* TlCd(NO2)3 (R3), interstitial H: ML-DD-RSH-CAM (remark: further charges may be stable) (0/−1) defect level above the top of the valence band 3.88 eV
* Sr2ZnO3 (Cmc21), interstitial O: ML-r²SCAN with HSE06 band edges (remark: further charges may be stable) (0/−1) defect level above the top of the valence band 2.02 eV
* GaAlAs2 (P-4m2), Ni on Ga's site: ML-HSE (remark: further charges may be stable) (0/−1) defect level above the top of the valence band 0.36 eV
* Al2BaSe4 (Fddd), selenium vacancy (V_Se): ML-DD-RSH-CAM (remark: further charges may be stable) (0/−1) defect level above the top of the valence band 3.87 eV
* CuGaTeSe (Cc), Ni on Ga's site: ML-HSE (remark: further charges may be stable) (0/−1) defect level above the top of the valence band 0.00 eV
* Ge7Si25 (P1), silicon vacancy (V_Si): ML-HSE (remark: further charges may be stable) (0/−1) defect level above the top of the valence band 0.62 eV
* FInO3Sr2 (P4/nmm), antisite strontium on the indium sublattice (Sr_In): ML-r²SCAN with HSE06 band edges (remark: further charges may be stable) (0/−1) defect level above the top of the valence band 0.90 eV
* NH4CoBr3 (P-1), Se on Br's site: ML-DD-RSH-CAM (remark: further charges may be stable) (0/−1) defect level above the top of the valence band 2.87 eV
* ordered Hg0.2Zn0.8Te (I-4m2), antisite zinc on the tellurium sublattice (Zn_Te): ML-r²SCAN+rVV10 with HSE06 band edges (remark: further charges may be stable) (0/−1) defect level above the top of the valence band 1.06 eV
* RbScSe2 (R-3m), nitrogen on the scandium site (N_Sc): ML-HSE (remark: further charges may be stable) (0/−1) defect level above the top of the valence band 1.28 eV
* O4SiSr2 (P21/c), erbium on the strontium site (Er_Sr): ML-r²SCAN with HSE06 band edges (remark: further charges may be stable; 4f levels left out) (0/−1) defect level above the top of the valence band 5.97 eV
* AlAs (F-43m), As vacancy: ML-DD-RSH-CAM (remark: further charges may be stable) (0/−1) defect level above the top of the valence band 1.67 eV
* IO5Rb3 (Cmcm), aluminum on the rubidium site (Al_Rb): ML-r²SCAN with HSE06 band edges (remark: further charges may be stable) (0/−1) defect level above the top of the valence band 3.20 eV
* Rb2Ni3Te2S2 (P63/mmc), S vacancy: ML-HSE (remark: further charges may be stable) (0/−1) defect level above the top of the valence band 1.29 eV
* Ba4Ga2O7 (P21/c), manganese on the barium site (Mn_Ba): ML-DD-RSH-CAM (remark: further charges may be stable) (0/−1) defect level above the top of the valence band 4.90 eV
* C28H16Cu2FeN12 (P-1), Si on N's site: ML-HSE (remark: further charges may be stable) (0/−1) defect level above the top of the valence band 1.49 eV
* ordered In0.5Al0.5As (P-4m2), carbon on the arsenic site (C_As): ML-HSE (remark: further charges may be stable) (0/−1) defect level above the top of the valence band 0.04 eV
* Ag2CdSe3SiTe (Cm), lithium on the cadmium site (Li_Cd): ML-DD-RSH-CAM (remark: further charges may be stable) (0/−1) defect level above the top of the valence band 0.05 eV
* As3Ga5S3 (Pmm2), fluorine on the sulfur site (F_S): ML-HSE (remark: further charges may be stable) (0/−1) defect level above the top of the valence band 1.31 eV
* ordered GeTe0.5S0.5 (Aea2), nitrogen on the tellurium site (N_Te): ML-r²SCAN with HSE06 band edges (remark: further charges may be stable) (0/−1) defect level above the top of the valence band 0.00 eV
* Fr3H5Zn (P63/mmc), iron on the zinc site (Fe_Zn): ML-HSE (remark: further charges may be stable) (0/−1) defect level above the top of the valence band 3.05 eV
* BaSe3 (P-421m), I on Se's site: ML-HSE (remark: further charges may be stable) (0/−1) defect level above the top of the valence band 1.37 eV
* MgS (Fm-3m), lithium on the magnesium site (Li_Mg): ML-r²SCAN with HSE06 band edges (remark: further charges may be stable) (0/−1) defect level above the top of the valence band 0.43 eV
* NZn2CeSe4 (I-42m), N vacancy: ML-r²SCAN with HSE06 band edges (remark: further charges may be stable) (0/−1) defect level above the top of the valence band 0.76 eV